Calculated results with some random noise added

Q: What does approximate hybrid DFT (HSE06) give for Sc on Hf's site next to Ta on Hf's site in HfO2 (space group Pca21) (remark: some electrons of Sc_Hf–Ta_Hf(-4) may be the host's own)?
A: The (2-/4-) defect level above the top of the valence band is 5.47 eV.